Surrogate-model predictions for real and hypothetical materials:

CsNaGa2As2O7 [Imm2] by ML-r²SCAN → c-axis electron effective mass 1.71 m₀
Zn(VO)2(SeO4)2 [Fdd2] by ML-r2SCAN+U → c-axis electron effective mass 6.1 m₀
Cs2AlV2PdF12 [C2/c] by ML-r2SCAN+U+rVV10 → c-axis electron effective mass 11.2 m₀
GeLa2Br2 [P-3m1] by ML-r2SCAN+rVV10 → c-axis electron effective mass 1.03 m₀
K2Pb(CO3)2 [R-3m] by ML-r²SCAN → c-axis electron effective mass 2.60 m₀
NaTi3O7 [Pmmn] by ML-r2SCAN+U → c-axis electron effective mass 14.4 m₀
C21H30AlF6Sb [R3] by ML-r2SCAN+rVV10 → c-axis electron effective mass 4.5 m₀
CoPTe [Pca21] by ML-r²SCAN → c-axis electron effective mass 1.41 m₀
Ag3Sc3ZrS8 [R-3m] by ML-r²SCAN → c-axis electron effective mass 1.60 m₀
Ca6N3H2Cl [P-3m1] by ML-r²SCAN → c-axis electron effective mass 1.97 m₀
CsDy2Ag3Se5 [Cmcm] by ML-r2SCAN+rVV10 → c-axis electron effective mass 0.34 m₀
YCuSe2 [P21/m] by ML-r²SCAN → c-axis electron effective mass 0.71 m₀
SrGeSe2 [Pmc21] by ML-r2SCAN+rVV10 → c-axis electron effective mass 0.52 m₀
MnCr2CS6 [R3] by ML-r²SCAN → c-axis electron effective mass 2.56 m₀
As2OS2 [P1] by ML-r²SCAN → c-axis electron effective mass 0.63 m₀
double perovskite NaNd2IrO6 by ML-r²SCAN → c-axis electron effective mass 8.8 m₀
NH4MnV3S6 [R3] by ML-r²SCAN → c-axis electron effective mass 2.9 m₀
KCH2SO3 [Pnma] by ML-r²SCAN → c-axis electron effective mass 3.1 m₀
C4H8Br2KN2O4 [C2/c] by ML-r2SCAN+rVV10 → c-axis electron effective mass 5.5 m₀
Sn6GeSe6S8 [Pc] by ML-r2SCAN+rVV10 → c-axis electron effective mass 0.279 m₀
LiTlGa2Cl8 [R-3] by ML-r2SCAN+rVV10 → c-axis electron effective mass 1.43 m₀
ordered K0.6Rb0.4BiTe2 [R-3m] by ML-r2SCAN+rVV10 → c-axis electron effective mass 1.31 m₀
Cs18Ce2SiTe14 [I4/m] by ML-r2SCAN+rVV10 → c-axis electron effective mass 6.5 m₀
RbGe [I41/acd] by ML-r²SCAN → c-axis electron effective mass 0.54 m₀